Output of a DFT surrogate (not first-principles results)

Compound	Symmetry	Functional	Absorptive part of the interband relative permittivity at 0.75 eV
LaSmMgGe2	I-4m2	ML-r²SCAN	22.8
cubic MoOs2WZn8	F-43m, cubic	ML-r²SCAN	33.7
tetragonal H2NbTi5	I4/mmm, tetragonal	ML-r²SCAN	48.5
orthorhombic Ru3Y3Zn	Cmcm, orthorhombic	ML-r²SCAN	44.0
tetragonal Ag6AuIn	P4/mmm, tetragonal	ML-r²SCAN	40.8
monoclinic Hf6Na2S12Tl	P2_1/m, monoclinic	ML-r²SCAN	2.21
tetragonal AuCu2Nb6Pd	I4mm, tetragonal	ML-r²SCAN	57
tetragonal In2NbTb3	P4/mmm, tetragonal	ML-r²SCAN	34.6
tetragonal Cs24NiPtSi6	P4/mmm, tetragonal	ML-r²SCAN	8.4
Cs2Pt4ZnSi3	P-4m2	ML-r²SCAN	25.3
hexagonal Cu3Mg	P6_3/mmc, hexagonal	ML-r²SCAN	39.8
Y6Ta4Ga5Ru5N5	P21	ML-r²SCAN	33.2
NiCu2Au9	P-1	ML-r²SCAN	36.6
orthorhombic Au3Cu4Zn4	Cmmm, orthorhombic	ML-r²SCAN	41.9
orthorhombic Al4Ni4Y3	Immm, orthorhombic	ML-r²SCAN	50.7
monoclinic Al11CaNb	C2/m, monoclinic	ML-r²SCAN	82